Estimates, from a fitted model

ML-estimated bulk modulus B [GPa]
Ga2Ti: 108
Sr2P2Se7: 29.5
La2C0.5898N2.3592: 103
Sr2NiCu2Cr2O8: 113
HBa2Fe2N3: 67
Ga3La2Li3H18: 32.1
Mg0.12Co0.88Cr2O4: 207
trigonal Nd0.1Sr0.9Al2Ge2 [P-3m1]: 61
InNbTiC: 164
Sc5O4: 154
Ge3IrS8: 25.0
ZnPbSe4Bi2S: 42.1
Tb2ZnO4: 131
GeAsOCl7: 9.1
CaGeC: 66
Gd2Be3Si6O18: 143
Os2Ba2O7: 104
cubic Zn2CdKF7 [Fd-3m]: 72
Al4GeC4: 167
Cr0.3Ir0.7O2: 286
tetragonal Sn3Eu5 [I4/mcm]: 34.5
SrTiSi3O9: 119
CrO: 150
Fe12Ru4Sc3: 163
La2Co15.63Ti1.37 [R-3m]: 129
CuFe2Se3: 38.3
Nb2Ga2Ni3O11: 182
Pd2Yb2S7: 58
Cd(SbS2)2: 27.8
Mn(IO3)3: 41.5
Ta0.5Nb0.5P0.83: 182
AlFeCrZn: 129